Output of a DFT surrogate for known or invented materials

Formula; Symmetry; Theory; Remark; Result
Na2O2; P-62m; ML-r²SCAN0; without LO-TO splitting; highest Γ-point phonon frequency 893 cm^-1
Si12Ga6Se65Te17 glass; -; an ML model of a learned potential; -; mass per unit volume 4.17 g/cm3
thallium in copper at 750 K; -; ML-r2SCAN; -; free energy of grain boundary segregation -0.73 eV
cubic barium stannate (100) with a hexagonal InGaO3(0001) overlayer; -; ML-r²SCAN+rVV10 with HSE06 band edges; -; barrier height for holes going from InGaO3 to BaSnO3 -0.62 eV
Y4N2S3; #58; ML-r2SCAN; without LO-TO splitting; highest Γ-point phonon frequency 650 cm^-1
CuP4Se3Br; Cmce; ML-r²SCAN+rVV10; -; valence-band hole effective mass 1.50 m₀
La7Zr3CdW4N17; #6; ML-r²SCAN, quasi-harmonic to first order; -; average linear CTE at 300 K (r2SCAN) 7.0 ×10⁻⁶ K⁻¹
SrCaFe4O8; #162; ML-r²SCAN+U; -; valence-band hole effective mass 4.5 m₀